Learned estimates of DFT results for real and hypothetical materials.

Task: estimate the ML-r2SCAN+U result for hexagonal ordered Ca0.5Sr0.5MnO3 (No. 194).
Answer: log moment slope with log volume 0.5

Task: estimate the ML-DFT (r2SCAN) result for orthorhombic O6RbSbW (No. 46).
Answer: Young's modulus 161 GPa